Properties predicted by machine learning for possibly hypothetical materials:

With an ML model of a dielectric-dependent hybrid + spin-orbit coupling, we obtain for a β-(Al₀.₇₅Ga₀.₂₅)₂O₃/β-AlGaO₃ heterostructure, pseudomorphic on β-Al₀.₅In₀.₂₅Ga₁.₂₅O₃(001) (remark: this method failed a lab check) a conduction band offset Ec(β-AlGaO₃) − Ec(β-Al₁.₅Ga₀.₅O₃) of -0.37 eV.
With an ML model of a dielectric-dependent hybrid + spin-orbit coupling, we obtain for a K₀.₅Ag₀.₅NbO₃/BaSnO₃ heterostructure, pseudomorphic on PbSnO₃(001) (remark: this method failed a lab check) a conduction band offset Ec(BaSnO₃) − Ec(K₀.₅Ag₀.₅NbO₃) of -0.13 eV.
With an ML model of a dielectric-dependent hybrid + spin-orbit coupling, we obtain for a CaSnO₃/NaSbO₃ heterostructure, pseudomorphic on SrTiO₃(001) (remark: this method failed a lab check) a conduction band offset Ec(NaSbO₃) − Ec(CaSnO₃) of -1.99 eV.
Calculations on a BaZrO₃/SrSnO₃ heterostructure, pseudomorphic on LaInO₃(001) with an ML model of a dielectric-dependent hybrid + spin-orbit coupling (remark: this method failed a lab check) yield a conduction band offset Ec(SrSnO₃) − Ec(BaZrO₃) of -1.54 eV.
Calculations on a SrHfO₃/PbHf₀.₇₅Sn₀.₂₅O₃ heterostructure, pseudomorphic on PrScO₃(001) with an ML model of a dielectric-dependent hybrid + spin-orbit coupling (remark: this method failed a lab check) yield a conduction band offset Ec(PbHf₀.₇₅Sn₀.₂₅O₃) − Ec(SrHfO₃) of -1.97 eV.
Calculations on a La₀.₅Bi₀.₅Al₀.₇₅Sc₀.₂₅O₃/LaAl₀.₇₅Lu₀.₂₅O₃ heterostructure, pseudomorphic on BaTiO₃(001) with an ML model of a dielectric-dependent hybrid + spin-orbit coupling (remark: this method failed a lab check) yield a conduction band offset Ec(LaAl₀.₇₅Lu₀.₂₅O₃) − Ec(La₀.₅Bi₀.₅Al₀.₇₅Sc₀.₂₅O₃) of 1.76 eV.
Calculations on a β-(Al₀.₇₅Ga₀.₂₅)₂O₃/β-Al₀.₅In₀.₅GaO₃ heterostructure, pseudomorphic on β-Al₁.₂₅Ga₀.₇₅O₃(010) with an ML model of a dielectric-dependent hybrid + spin-orbit coupling (remark: this method failed a lab check) yield a conduction band offset Ec(β-Al₀.₅In₀.₅GaO₃) − Ec(β-Al₁.₅Ga₀.₅O₃) of -1.79 eV.
Calculations on a β-(In₀.₂₅Ga₀.₇₅)₂O₃/β-(Al₀.₃₇₅Ga₀.₆₂₅)₂O₃ heterostructure, pseudomorphic on β-Ga₂O₃(010) with an ML model of a dielectric-dependent hybrid + spin-orbit coupling (remark: this method failed a lab check) yield a conduction band offset Ec(β-Al₀.₇₅Ga₁.₂₅O₃) − Ec(β-In₀.₅Ga₁.₅O₃) of 1.27 eV.
With an ML model of a dielectric-dependent hybrid + spin-orbit coupling, we obtain for a SrTiO₃/LaAl₀.₅Sc₀.₅O₃ heterostructure, pseudomorphic on Ca₀.₅Pb₀.₅Zr₀.₅Ge₀.₅O₃(001) (remark: this method failed a lab check) a conduction band offset Ec(LaAl₀.₅Sc₀.₅O₃) − Ec(SrTiO₃) of 2.61 eV.
With an ML model of a dielectric-dependent hybrid + spin-orbit coupling, we obtain for Ca0.5Pb0.5ZrO3/Ba0.5Sr0.5TiO3 on K0.5Ag0.5Nb0.75Sb0.25O3(001) (remark: this method failed a lab check) a conduction band offset Ec(Ba₀.₅Sr₀.₅TiO₃) − Ec(Ca₀.₅Pb₀.₅ZrO₃) of -1.88 eV.
Calculations on a Sr₀.₅Pb₀.₅Zr₀.₇₅Hf₀.₂₅O₃/KTa₀.₇₅Nb₀.₂₅O₃ heterostructure, pseudomorphic on La₀.₅Bi₀.₅In₀.₅Y₀.₅O₃(001) with an ML model of a dielectric-dependent hybrid + spin-orbit coupling (remark: this method failed a lab check) yield a conduction band offset Ec(KTa₀.₇₅Nb₀.₂₅O₃) − Ec(Sr₀.₅Pb₀.₅Zr₀.₇₅Hf₀.₂₅O₃) of -1.78 eV.
With an ML model of a dielectric-dependent hybrid + spin-orbit coupling, we obtain for a PbTiO₃/Ba₀.₅Sr₀.₅HfO₃ heterostructure, pseudomorphic on Ba₀.₅Ca₀.₅HfO₃(001) (remark: this method failed a lab check) a conduction band offset Ec(Ba₀.₅Sr₀.₅HfO₃) − Ec(PbTiO₃) of 2.32 eV.
With an ML model of a dielectric-dependent hybrid + spin-orbit coupling, we obtain for a PbSnO₃/YInO₃ heterostructure, pseudomorphic on SrZrO₃(001) (remark: this method failed a lab check) a conduction band offset Ec(YInO₃) − Ec(PbSnO₃) of 1.20 eV.
Calculations on a β-Al₀.₇₅In₀.₅Ga₀.₇₅O₃/β-Ga₂O₃ heterostructure, pseudomorphic on β-Al₁.₅In₀.₅O₃(001) with an ML model of a dielectric-dependent hybrid + spin-orbit coupling (remark: this method failed a lab check) yield a conduction band offset Ec(β-Ga₂O₃) − Ec(β-Al₀.₇₅In₀.₅Ga₀.₇₅O₃) of -0.04 eV.
With an ML model of a dielectric-dependent hybrid + spin-orbit coupling, we obtain for a β-Ga₂O₃/β-AlIn₀.₂₅Ga₀.₇₅O₃ heterostructure, pseudomorphic on β-Al₁.₂₅Ga₀.₇₅O₃(010) (remark: this method failed a lab check) a conduction band offset Ec(β-AlIn₀.₂₅Ga₀.₇₅O₃) − Ec(β-Ga₂O₃) of 0.62 eV.
Calculations on a SrHf₀.₂₅Ti₀.₇₅O₃/NaSbO₃ heterostructure, pseudomorphic on Sr₀.₅Pb₀.₅TiO₃(001) with an ML model of a dielectric-dependent hybrid + spin-orbit coupling (remark: this method failed a lab check) yield a conduction band offset Ec(NaSbO₃) − Ec(SrHf₀.₂₅Ti₀.₇₅O₃) of -1.39 eV.